Machine-learning estimates, not calculations

formula  functional  remark  work of separation [J/m²]
rhombohedral RbYS$_{2}$(11$\bar{2}$0) with a rhombohedral TlErS$_{2}$(0001) overlayer  ML-r2SCAN+rVV10  -  0.3
P63/m Nb3S4(11-20) on F-43m ZnSe(110)  ML-r2SCAN+rVV10  this method failed a lab check: work of separation  0.32
orthorhombic BaCu$_{2}$Se$_{2}$(001) with a tetragonal VNi$_{3}$(112) overlayer  ML-r2SCAN+rVV10  this method failed a lab check: work of separation  2.7
cubic Cr$_{3}$Si(100) with a cubic Ta$_{3}$Al$_{2}$C(100) overlayer  ML-r2SCAN+rVV10  -  4.75
orthorhombic Te$_{2}$SO$_{7}$(110) with a hexagonal TiSe(10$\bar{1}$0) overlayer  ML-r2SCAN+rVV10  this method failed a lab check: work of separation  0.66
tetragonal Hf$_{3}$Te$_{2}$(001) with a hexagonal Ti$_{2}$AlN(0001) overlayer  ML-r2SCAN+rVV10  -  2.13
Fm-3m Au(100) on F-43m ZnTe(110)  ML-r2SCAN+rVV10  this method failed a lab check: work of separation  1.08
P-6m2 TaN(11-20) on P213 PtAl(111)  ML-r2SCAN+rVV10  -  3.49
F-43m ZnSe(110) on P-3m1 CaZn2P2(0001)  ML-r2SCAN+rVV10  -  0.39
hexagonal AlN(0001)B with a hexagonal AlB$_{2}$(0001) overlayer  ML-r2SCAN+rVV10  this method failed a lab check: work of separation  3.24
Pnnm NiSb2(010) on Pm-3m TlCl(110)  ML-r2SCAN+rVV10  this method failed a lab check: work of separation  0.45
tetragonal Cu$_{2}$ZnSiTe$_{4}$(001) with a tetragonal Cu$_{2}$CdSiTe$_{4}$(001) overlayer  ML-r2SCAN+rVV10  -  0.63
Pm-3m TiIr3(111) on Fm-3m Pd(111)  ML-r2SCAN+rVV10  -  4.97
P6222 NbGe2(10-11) on P4/mbm YB4(100)  ML-r2SCAN+rVV10  -  2.13
tetragonal NbP(001) with a hexagonal Nb$_{3}$Se$_{4}$(10$\bar{1}$0) overlayer  ML-r2SCAN+rVV10  -  2.69
cubic YbIn(110) with an orthorhombic Mo$_{2}$C(010) overlayer  ML-r2SCAN+rVV10  -  3.16
Pmmn Ag3Sn(100) on I4/mmm TaNi2(001)  ML-r2SCAN+rVV10  -  3.17
Pnnm NiSb2(010) on Pm-3m VTc(110)  ML-r2SCAN+rVV10  -  2.43
rhombohedral LaAlO$_{3}$(10$\bar{1}$4) with a cubic DyH$_{2}$(110) overlayer  ML-r2SCAN+rVV10  this method failed a lab check: work of separation  1.98
monoclinic ZnWO$_{4}$(111) with a rhombohedral Ni$_{3}$C(10$\bar{1}$4) overlayer  ML-r2SCAN+rVV10  this method failed a lab check: work of separation  1.66
P4/mmm MnPd(110) on I4/mmm La2BiO2(101)  ML-r2SCAN+rVV10  -  1.74
I4/mcm Fe2B(001) on I-42d CuBS2(101)  ML-r2SCAN+rVV10  this method failed a lab check: work of separation  2.26
P4/mmm CoPt(101) on Fm-3m Au(111)  ML-r2SCAN+rVV10  -  2.71
Fm-3m CaSe(100) on P63/mmc AgAlO2(10-10)  ML-r2SCAN+rVV10  -  0.53
P42/mnm RuO2(100) on Fddd Sc2S3(001)  ML-r2SCAN+rVV10  this method failed a lab check: work of separation  0.97
Y(0001)/MoSi$_{2}$(001) stack  ML-r2SCAN+rVV10  this method has passed no lab check, and failed one on pairs that react  3.8
tetragonal Sr$_{2}$ZnN$_{2}$(001) with a cubic Pd(110) overlayer  ML-r2SCAN+rVV10  this method failed a lab check: work of separation  1.85
Fm-3m Co2FeAl(110) on Fd-3m ZnGa2O4(100)  ML-r2SCAN+rVV10  this method failed a lab check: work of separation  2.43
rhombohedral ZnSnF$_{6}$(01$\bar{1}$2) with a cubic SrPd$_{2}$(111) overlayer  ML-r2SCAN+rVV10  this method failed a lab check: work of separation  2.12
cubic BaSnO$_{3}$(100) with a cubic TaN(100) overlayer  ML-r2SCAN+rVV10  this method failed a lab check: work of separation  2.64
tetragonal SnF$_{4}$(001) with a cubic HfC(100) overlayer  ML-r2SCAN+rVV10  this method failed a lab check: work of separation  1.3
rhombohedral Ba$_{2}$NF(0001) with a tetragonal Sr$_{2}$Nb$_{5}$O$_{9}$(001) overlayer  ML-r2SCAN+rVV10  this method failed a lab check: work of separation  0.92